| crystal | symmetry | system | method | remark | transition level ε(+1/0) measured from the VBM [eV] |
|---|---|---|---|---|---|
| CaGe2P2 | P42mc | Se on P's site | ML-DD-RSH-CAM | further charges may be stable | 1.01 |
| NbHfLaO₅ | P3̄m1 | Hᵢ | ML-r2SCAN with HSE06 band edges | further charges may be stable | 0.81 |
| cubic antiperovskite K₃OI | - | Cl_O | ML-hybrid DFT (HSE06) | further charges may be stable | 2.29 |
| Na₂RbBO₃ | Pmmn | Be_B | ML-hybrid DFT (HSE06) | further charges may be stable | 0.18 |
| SrSi₇N₁₀ | Pc | K_Sr | ML-hybrid DFT (HSE06) | further charges may be stable | 0.13 |
| ordered Mg₀.₄Zn₀.₆Se | I4̄m2 | Znᵢ | ML-hybrid DFT (HSE06) | further charges may be stable | 2.36 |
| PbO | P4/nmm | Yᵢ | ML-r2SCAN+rVV10 with HSE06 band edges | further charges may be stable | 1.82 |
| TiMnO₂ | P2₁/m | Sn_Mn | ML-r2SCAN+rVV10 with HSE06 band edges | further charges may be stable | 0.69 |
| scheelite-type RbIO₄ | - | Hᵢ | ML-hybrid DFT (HSE06) | further charges may be stable | 2.93 |
| ordered In₀.₂₅Al₀.₇₅P | P4̄3m | V_P | ML-r2SCAN with HSE06 band edges | further charges may be stable | 1.61 |
| BeCdSn2As4 | I-42m | Cd vacancy | ML-hybrid DFT (HSE06) | further charges may be stable | 0.21 |
| AsTe₂ | C2 | Ga_As | ML-r2SCAN+rVV10 with HSE06 band edges | further charges may be stable | 0.03 |
| In₂Rb₃Br₉ | P2₁/c | V_Br | ML-DD-RSH-CAM | further charges may be stable | 3.84 |
| ordered Mg₀.₇₅Hg₀.₂₅Se | P4̄3m | Al_Mg | ML-r2SCAN+rVV10 with HSE06 band edges | further charges may be stable | 2.30 |
| ReMnCa₂As₃ | Ama2 | Mnᵢ | ML-hybrid DFT (HSE06) | further charges may be stable | 0.66 |
| SrNH | Pnma | La_Sr | ML-hybrid DFT (HSE06) | further charges may be stable | 3.20 |
| RhAgO₂ | R3̄m | Ca_Ag | ML-r2SCAN with HSE06 band edges | further charges may be stable | 2.09 |
| SnSe | Pnma | F_Se | ML-hybrid DFT (HSE06) | further charges may be stable | 1.00 |
| SnNiZr | F4̄3m | Sb_Sn | ML-hybrid DFT (HSE06) | further charges may be stable | 0.53 |
| MgAgTeF | P4/nmm | Te vacancy | ML-DD-RSH-CAM | further charges may be stable | 0.77 |
| BaHf(BO3)2 | R-3c | Ge on B's site | ML-DD-RSH-CAM | further charges may be stable | 4.78 |
| Ge₇Sb₇TeAsSe₈ | P2 | V_Ge | ML-r2SCAN+rVV10 with HSE06 band edges | further charges may be stable | 0.11 |
| CdSiAs₂ | I4̄2d | As_Cd | ML-hybrid DFT (HSE06) | further charges may be stable | 0.95 |
| Al2O3 | R-3c | C on Al's site | ML-DFT (r2SCAN) | further charges may be stable | 4.46 |